Machine-learning estimates for real and hypothetical materials:

interface of Zn0.1875Mg0.8125S with gallium arsenide on GaAs(001) by ML-HSE06 with spin–orbit coupling (remark: this method failed a lab check) → electron barrier from the first layer into the second layer -0.43 eV
interface of GaAs0.5Sb0.5 with zinc telluride on InAs(110) by ML-HSE06 with spin–orbit coupling (remark: this method failed a lab check) → electron barrier from the first layer into the second layer 1.20 eV
In0.625Ga0.375As0.8125P0.1875/CdS0.6875Te0.3125 on ZnTe(001) by ML-HSE06 with spin–orbit coupling (remark: this method failed a lab check) → electron barrier from the first layer into the second layer 0.31 eV
interface of Hg0.1875Zn0.8125S with Al0.5625Ga0.4375As on In0.1875Al0.8125As0.0625P0.9375(001) by ML-HSE06 with spin–orbit coupling (remark: this method failed a lab check) → electron barrier from the first layer into the second layer 0.45 eV
interface of In0.25Ga0.75As with AlAs0.8125Sb0.1875 on Si0.5Ge0.5(001) by ML-HSE06 with spin–orbit coupling (remark: this method failed a lab check) → electron barrier from the first layer into the second layer 0.17 eV
interface of In0.375Al0.5625Ga0.0625As with In0.625Al0.25Ga0.125As0.6875Sb0.3125 on InP(001) by ML-HSE06 with spin–orbit coupling (remark: this method failed a lab check) → electron barrier from the first layer into the second layer -0.27 eV
interface of In0.5Ga0.5As with AlAs0.0625Sb0.9375 on CdS0.75Te0.25(110) by ML-HSE06 with spin–orbit coupling (remark: this method failed a lab check) → electron barrier from the first layer into the second layer 1.17 eV
interface of Si0.84375Ge0.0625Sn0.09375 with Si0.40625Ge0.53125Sn0.0625 on Si0.5Ge0.5(001) by ML-HSE06 with spin–orbit coupling (remark: this method failed a lab check) → electron barrier from the first layer into the second layer 0.23 eV
interface of Al0.8125Ga0.1875N with In0.25Al0.125Ga0.625N on Al0.0625Ga0.9375N(0001) by ML-HSE06 with spin–orbit coupling (remark: this method failed a lab check) → electron barrier from the first layer into the second layer -1.51 eV
interface of In0.3125Al0.6875As0.375Sb0.625 with MgS0.1875Se0.8125 on CdSe(001) by ML-HSE06 with spin–orbit coupling (remark: this method failed a lab check) → electron barrier from the first layer into the second layer -0.04 eV
In0.625Ga0.375Sb/InSb on Al0.25Ga0.75Sb(001) by ML-HSE06 with spin–orbit coupling (remark: this method failed a lab check) → electron barrier from the first layer into the second layer 0.03 eV
interface of In0.4375Ga0.5625As with In0.0625Al0.9375As on InP(001) by ML-HSE06 with spin–orbit coupling (remark: this method failed a lab check) → electron barrier from the first layer into the second layer 0.65 eV
interface of Si0.03125Ge0.96875 with Si0.3125Ge0.6875 on Si(110) by ML-HSE06 with spin–orbit coupling (remark: this method failed a lab check) → electron barrier from the first layer into the second layer -0.03 eV
interface of In0.5Ga0.5As with GaAs0.875Sb0.125 on InP(001) by ML-HSE06 with spin–orbit coupling (remark: this method failed a lab check) → electron barrier from the first layer into the second layer 0.17 eV
In0.25Ga0.75As0.625P0.375/In0.375Al0.625As on InP(001) by ML-HSE06 with spin–orbit coupling (remark: this method failed a lab check) → electron barrier from the first layer into the second layer 0.44 eV
InAs/In0.125Al0.5625Ga0.3125Sb on InAs0.6875P0.3125(001) by ML-HSE06 with spin–orbit coupling (remark: this method failed a lab check) → electron barrier from the first layer into the second layer 1.28 eV
interface of Al0.0625Ga0.9375Sb with Zn0.9375Cd0.0625Te on Al0.5Ga0.5Sb(001) by ML-HSE06 with spin–orbit coupling (remark: this method failed a lab check) → electron barrier from the first layer into the second layer 0.55 eV
ZnO/In0.25Ga0.75N on GaN(0001) by ML-HSE06 with spin–orbit coupling (remark: this method failed a lab check) → electron barrier from the first layer into the second layer -0.32 eV
InP/In0.125Ga0.875As0.5625Sb0.4375 on InP(110) by ML-HSE06 with spin–orbit coupling (remark: this method failed a lab check) → electron barrier from the first layer into the second layer 0.06 eV
interface of In0.0625Al0.6875Ga0.25N with Al0.125Ga0.875N on GaN(0001) by ML-HSE06 with spin–orbit coupling (remark: this method failed a lab check) → electron barrier from the first layer into the second layer -0.46 eV
In0.1875Ga0.8125As0.5P0.5/Si0.96875Sn0.03125 on GaAs(001) by ML-HSE06 with spin–orbit coupling (remark: this method failed a lab check) → electron barrier from the first layer into the second layer -0.64 eV
interface of Zn0.25Mg0.75S0.5625Se0.4375 with Hg0.6875Cd0.3125S on ZnSe0.0625Te0.9375(001) by ML-HSE06 with spin–orbit coupling (remark: this method failed a lab check) → electron barrier from the first layer into the second layer -1.58 eV
interface of GaAs0.6875Sb0.3125 with In0.875Al0.125As0.1875P0.8125 on InP(001) by ML-HSE06 with spin–orbit coupling (remark: this method failed a lab check) → electron barrier from the first layer into the second layer 0.08 eV
interface of Zn0.1875Cd0.8125Te with In0.1875Ga0.8125As0.1875Sb0.8125 on Zn0.5Cd0.3125Mg0.1875Te(001) by ML-HSE06 with spin–orbit coupling (remark: this method failed a lab check) → electron barrier from the first layer into the second layer -0.56 eV
interface of GaAs0.9375P0.0625 with germanium on InP(001) by ML-HSE06 with spin–orbit coupling (remark: this method failed a lab check) → electron barrier from the first layer into the second layer -0.10 eV
ZnSe/Hg0.25Mg0.75S on GaP(001) by ML-HSE06 with spin–orbit coupling (remark: this method failed a lab check) → electron barrier from the first layer into the second layer -0.49 eV
Al0.8125Ga0.1875P/Al0.5Ga0.5As0.0625P0.9375 on In0.75Ga0.25P(001) by ML-HSE06 with spin–orbit coupling (remark: this method failed a lab check) → electron barrier from the first layer into the second layer 0.12 eV
interface of In0.0625Al0.8125Ga0.125N with Mg0.375Zn0.625O on AlN(10−10) by ML-HSE06 with spin–orbit coupling (remark: this method failed a lab check) → electron barrier from the first layer into the second layer -0.62 eV
interface of In0.375Ga0.625As0.9375Sb0.0625 with In0.1875Ga0.8125As on Al0.4375Ga0.5625P(001) by ML-HSE06 with spin–orbit coupling (remark: this method failed a lab check) → electron barrier from the first layer into the second layer 0.21 eV
interface of Al0.8125Ga0.1875As0.625Sb0.375 with Al0.25Ga0.75As0.75Sb0.25 on InP(001) by ML-HSE06 with spin–orbit coupling (remark: this method failed a lab check) → electron barrier from the first layer into the second layer -0.36 eV
interface of Al0.625Ga0.375As with In0.375Ga0.625As on GaAs(001) by ML-HSE06 with spin–orbit coupling (remark: this method failed a lab check) → electron barrier from the first layer into the second layer -0.64 eV
In0.375Ga0.625As0.8125Sb0.1875/In0.25Al0.75As0.5Sb0.5 on In0.125Al0.875Sb(001) by ML-HSE06 with spin–orbit coupling (remark: this method failed a lab check) → electron barrier from the first layer into the second layer 1.05 eV